Approximate values from a learned model for real and hypothetical materials (not calculations):

## Rb<sub>2</sub>CaP<sub>2</sub>S<sub>6</sub> (R-3m)
ML-r2SCAN shifted to the HSE06 gap results
index of refraction at 589 nm for light polarized perpendicular to the c-axis: 2.19

## Rb<sub>3</sub>Er<sub>3</sub>HfS<sub>8</sub> (R-3m)
ML-r2SCAN+rVV10 shifted to the HSE06 gap results
index of refraction at 589 nm for light polarized perpendicular to the c-axis: 2.37

## LaNb<sub>10</sub>WO<sub>19</sub> (P6<sub>3</sub>)
ML-r2SCAN shifted to the HSE06 gap results
index of refraction at 589 nm for light polarized perpendicular to the c-axis: 3.15

## Rb2Bi2In2O7 (R-3c)
ML-r2SCAN shifted to the HSE06 gap results
index of refraction at 589 nm for light polarized perpendicular to the c-axis: 2.06

## BaCaGe (P4/nmm)
ML-r2SCAN shifted to the HSE06 gap results
index of refraction at 589 nm for light polarized perpendicular to the c-axis: 4.09

## SrLa<sub>2</sub>Se<sub>4</sub> (R-3m)
ML-r2SCAN shifted to the HSE06 gap+SOC results
index of refraction at 589 nm for light polarized perpendicular to the c-axis: 2.70

## FeReF<sub>6</sub> (R-3)
ML-r2SCAN+U shifted to the HSE06 gap results
index of refraction at 589 nm for light polarized perpendicular to the c-axis: 1.62

## BiLiO<sub>2</sub> (R-3m)
ML-r2SCAN shifted to the HSE06 gap results
index of refraction at 589 nm for light polarized perpendicular to the c-axis: 2.55

## Tl<sub>6</sub>CrRhCl<sub>12</sub> (R-3)
ML-r2SCAN+rVV10 shifted to the HSE06 gap results
index of refraction at 589 nm for light polarized perpendicular to the c-axis: 2.23

## CsAcTe2 (R-3m)
ML-r2SCAN+rVV10 shifted to the HSE06 gap results
index of refraction at 589 nm for light polarized perpendicular to the c-axis: 2.55

## Ba<sub>2</sub>MnCl<sub>6</sub> (I4/mmm)
ML-r2SCAN+U shifted to the HSE06 gap results
index of refraction at 589 nm for light polarized perpendicular to the c-axis: 1.82

## Co<sub>2</sub>MoSe<sub>2</sub>S<sub>4</sub> (P3m1)
ML-r2SCAN+rVV10 shifted to the HSE06 gap results
index of refraction at 589 nm for light polarized perpendicular to the c-axis: 4.98

## Rb<sub>3</sub>LaBi<sub>2</sub>O<sub>6</sub> (P-3m1)
ML-r2SCAN+rVV10 shifted to the HSE06 gap results
index of refraction at 589 nm for light polarized perpendicular to the c-axis: 2.00

## Ce<sub>2</sub>Zr<sub>2</sub>O<sub>7</sub> (I4<sub>1</sub>/a)
ML-r2SCAN+U shifted to the HSE06 gap results
index of refraction at 589 nm for light polarized perpendicular to the c-axis: 2.06

## SrHfN<sub>2</sub> (R-3m)
ML-r2SCAN shifted to the HSE06 gap results
index of refraction at 589 nm for light polarized perpendicular to the c-axis: 3.29

## Ba<sub>6</sub>Sc<sub>2</sub>Hf<sub>4</sub>O<sub>17</sub> (P6<sub>3</sub>/mmc)
ML-r2SCAN shifted to the HSE06 gap results
index of refraction at 589 nm for light polarized perpendicular to the c-axis: 2.00